Machine-learning estimates, not calculations

Formula	Symmetry	System	Theory	Result
bixbyite In$_2$O$_3$	Ia$\bar{3}$	W dopant on an In site next to a W dopant on an In site (W$_{In}$–W$_{In}$)	ML-estimated hybrid DFT (HSE06)	pairing energy (W$_{In}^{•••}$ + W$_{In}^{•••}$ + 2 e⁻ → (W$_{In}$–W$_{In}$)$^{••••}$, positive if bound) -0.97 eV
sinoite (Si$_2$N$_2$O)	-	C interstitial next to a W dopant on a Si site (C$_{i}$–W$_{Si}$)	surrogate hybrid DFT (HSE06)	pairing energy (W$_{Si}^{•}$ + C$_{i}^{•}$ → (W$_{Si}$–C$_{i}$)$^{••}$, positive if bound) 0.63 eV
m-HfO$_2$	-	Si dopant on an O site next to a Ca dopant on a Hf site (Si$_{O}$–Ca$_{Hf}$)	estimated hybrid DFT (HSE06)	pairing energy (Ca$_{Hf}$′′ + Si$_{O}^{••••••}$ → (Ca$_{Hf}$–Si$_{O}$)$^{••••}$, positive if bound) 3.45 eV
C	Fd-3m	As on C's site next to interstitial Cu	ML-estimated hybrid DFT (HSE06)	pairing energy (E$_F$ at the VBM, positive if bound) -1.3 eV